Estimated by a model fitted to DFT

Formula	Theory	Remark	Result
Ta2Ni (110) (I4/mcm)/CuI (111)A (F-43m) junction	surrogate r2SCAN+rVV10	this method failed a lab check: work of separation	ideal work of separation (W_sep) 2.2 J/m2
TiW (110) (Fd-3m) [bcc (110)]/Ag2GeS3 (100) (Cmc21) junction	surrogate r2SCAN+rVV10	this method failed a lab check: work of separation	ideal work of separation (W_sep) 2.9 J/m2
YB4 (100) (P4/mbm)/AgBr (100) (Fm-3m) junction	surrogate r2SCAN+rVV10	this method failed a lab check: work of separation	ideal work of separation (W_sep) 1.7 J/m2
Ti3AlC (100) (Pm-3m)/GdInO3 (10-10) (P63cm) junction	surrogate r2SCAN+rVV10	this method failed a lab check: work of separation	ideal work of separation (W_sep) 2.7 J/m2
NbO (100) (Pm-3m)/Cr (111) (Im-3m) junction	surrogate r2SCAN+rVV10	-	ideal work of separation (W_sep) 3.6 J/m2
Mo (100) (Im-3m)/LaPd3 (100) (Pm-3m) junction	surrogate r2SCAN+rVV10	-	ideal work of separation (W_sep) 4.2 J/m2
YZn (110) (Pm-3m)/MgGeAs2 (110) (I-42d) junction	surrogate r2SCAN+rVV10	this method failed a lab check: work of separation	ideal work of separation (W_sep) 2 J/m2
ScSi (010) (Cmcm)/V6Si5 (011) (Ibam) junction	surrogate r2SCAN+rVV10	-	ideal work of separation (W_sep) 2.8 J/m2
Zr-terminated 211 MAX-type Zr2SnC (0001) covered by CuAu (101)	surrogate r2SCAN+rVV10	this method has passed no lab check, and failed one on pairs that react	separation work 3.7 J/m2
BaNbO3 (111) (Pm-3m)/RuAl (100) (Pm-3m) junction	surrogate r2SCAN+rVV10	-	ideal work of separation (W_sep) 3.9 J/m2
Hf3AlN (021) (Cmcm)/LiTl (100) (Pm-3m) junction	surrogate r2SCAN+rVV10	-	ideal work of separation (W_sep) 2.2 J/m2
FeNi3 (111) (Pm-3m)/CuI (0001)B (P63mc) junction	surrogate r2SCAN+rVV10	this method failed a lab check: work of separation	ideal work of separation (W_sep) 1.4 J/m2
Co2FeAl (111) (Fm-3m)/NbP (101) (I41md) junction	surrogate r2SCAN+rVV10	-	ideal work of separation (W_sep) 4 J/m2
ZnO (11-20) (P63mc)/FeAs2 (010) (Pnnm) junction	surrogate r2SCAN+rVV10	-	ideal work of separation (W_sep) 1.1 J/m2
NbGa3 (101) (I4/mmm)/Nb3Si2 (100) (P4/mbm) junction	surrogate r2SCAN+rVV10	-	ideal work of separation (W_sep) 3.7 J/m2
P63/mmc Ta2GaC(0001) on Fd-3m LaNi2(111)	surrogate r2SCAN+rVV10	-	ideal work of separation (W_sep) 3.4 J/m2
P63mc MoN(11-20) on R-3m PtCoO2(0001)	surrogate r2SCAN+rVV10	-	ideal work of separation (W_sep) 5.3 J/m2
LiGa (111) (Fd-3m)/Rh2P (111) (Fm-3m) junction	surrogate r2SCAN+rVV10	-	ideal work of separation (W_sep) 2 J/m2
anti-CdI2-type Nb2C (01−11) covered by Zr (0001)	surrogate r2SCAN+rVV10	this method has passed no lab check, and failed one on pairs that react	separation work 4 J/m2
Ta3B2 (110) (P4/mbm)/In (101) (I4/mmm) junction	surrogate r2SCAN+rVV10	-	ideal work of separation (W_sep) 3.1 J/m2
Im-3m Ta(110) on C2/m NbAs2(001)	surrogate r2SCAN+rVV10	-	ideal work of separation (W_sep) 4.2 J/m2
PtIn2 (111) (Fm-3m)/Rb2Te (111) (Fm-3m) junction	surrogate r2SCAN+rVV10	this method failed a lab check: work of separation	ideal work of separation (W_sep) 0.4 J/m2
I4/mcm Ta5Ge3(110) on Pm-3n V3Si(100)	surrogate r2SCAN+rVV10	-	ideal work of separation (W_sep) 4.5 J/m2
VNi3 (101) (I4/mmm)/CrB (111) (Cmcm) junction	surrogate r2SCAN+rVV10	-	ideal work of separation (W_sep) 5 J/m2
Mn2Au (001) (I4/mmm)/AlSb (110) (F-43m) junction	surrogate r2SCAN+rVV10	this method failed a lab check: work of separation	ideal work of separation (W_sep) 2 J/m2
ErMg (111) (Pm-3m)/K3Bi (0001) (P63/mmc) junction	surrogate r2SCAN+rVV10	this method failed a lab check: work of separation	ideal work of separation (W_sep) 0.8 J/m2
NdMg2 (111) (Fd-3m)/Ba2BiSbO6 (0001) (R-3) junction	surrogate r2SCAN+rVV10	this method failed a lab check: work of separation	ideal work of separation (W_sep) 2.4 J/m2
BaAg5 (0001) (P6/mmm)/CdCl2 (0001) (R-3m) junction	surrogate r2SCAN+rVV10	this method failed a lab check: work of separation	ideal work of separation (W_sep) 0.5 J/m2
I4/mmm TiH2(112) on Fm-3m PbTe(100)	surrogate r2SCAN+rVV10	this method failed a lab check: work of separation	ideal work of separation (W_sep) 1 J/m2
Pt2Si3 (10-10) (P63/mmc)/CuAu3 (100) (Pm-3m) junction	surrogate r2SCAN+rVV10	-	ideal work of separation (W_sep) 2.5 J/m2
Zr3Al3C5 (0001) (P63/mmc)/Ag2SeO4 (001) (Fddd) junction	surrogate r2SCAN+rVV10	this method failed a lab check: work of separation	ideal work of separation (W_sep) 3.2 J/m2
Pm-3m NbIr3(100) on R-3m CdCl2(0001)	surrogate r2SCAN+rVV10	this method failed a lab check: work of separation	ideal work of separation (W_sep) 0.7 J/m2